# Learned estimates of DFT results (not simulated directly)

| Compound | Space group | Method | Remark | Predicted energy gap [eV] |
|---|---|---|---|---|
| Ca3Nd3Al2N7 | P2_1, no. 4 | ML-HSE | 4f levels left out | 2.62 |
| ordered CdSe0.5S0.5 | P-4m2, no. 115 | ML-HSE | - | 1.77 |
| Mg2S2Cl3 | P-1, no. 2 | ML-HSE | - | 3.23 |
| C24H16N8O12 | P-1 | ML-HSE | - | 2.88 |
| Cd4GeSi3SbP7 | P1 | ML-HSE | - | 1.81 |
| S12H12IP | C2/m | ML-HSE | - | 3.22 |
| Bi4SiSe8 | F-43m | ML-DD-r2SCANH with spin-orbit coupling | - | 0.87 |
| Cs5SI4 | Ama2, no. 40 | ML-HSE | - | 2.74 |
| EuSc18B5ON23 | P1, no. 1 | ML-HSE | - | 0.83 |
| Cs3K3CaCl8 | R-3m, no. 166 | ML-HSE | - | 6.31 |
| BaSnSi2O6 | Cmcm | ML-DD-RSH-CAM with spin-orbit coupling | - | 6.10 |
| MoSb2O8 | P2_13, no. 198 | ML-HSE | - | 3.77 |
| Sr6WCr3O18 | R3 | ML-HSE | - | 3.72 |
| NaCdInBr6 | P312, no. 149 | ML-HSE | - | 3.65 |
| Ru4H3BC12O12 | Cm, no. 8 | ML-HSE | - | 3.42 |
| Be3Rh3Sb | Imma, no. 74 | ML-HSE | - | 0.00 |
| MgSe3O4 | I4/mmm, no. 139 | ML-HSE | - | 0.41 |
| SrW8O16 | P-1 | ML-HSE | - | 1.36 |
| Na3Al3RhC3O12 | C2/m, no. 12 | ML-HSE | - | 2.71 |
| Gd2O2(CO3) | Cmcm, no. 63 | ML-DD-r2SCANH with spin-orbit coupling | - | 7.24 |
| Tl2P2S6 | Immm | ML-HSE | - | 2.66 |
| Na2SeI6 | P2_1/c, no. 14 | ML-HSE | - | 2.05 |
| Hf3In6O14F7 | Cc, no. 9 | ML-HSE | - | 2.06 |
| NaSc3AuTe4 | Ima2, no. 46 | ML-HSE | - | 0.00 |
| MoMn3Al8Rh12 | P1, no. 1 | ML-HSE | - | 0.00 |
| Sr3B2Ge3O12 | Ia-3d | ML-HSE | - | 5.19 |
| Rb2CoV2O7 | P-4m2 | ML-HSE | - | 3.74 |
| ZnGa2S4 | Imma, no. 74 | ML-evGW0 | - | 1.37 |
| calciotantite (CaTa4O11) | - | ML-HSE | - | 5.16 |
| Sr3CeTh2P6 | C2/m, no. 12 | ML-HSE | - | 1.13 |
| HgAlO2 | P-1, no. 2 | ML-HSE | - | 1.22 |
| BiGeTe3 | R-3, no. 148 | ML-G0W0 with spin-orbit coupling | - | 0.57 |